Surrogate-model predictions

## cubic LaRu₂ (100) grown on hexagonal Nb₄AlC₃ (0001)
surrogate r2SCAN+rVV10 results
ideal work of separation: 3.9 J/m2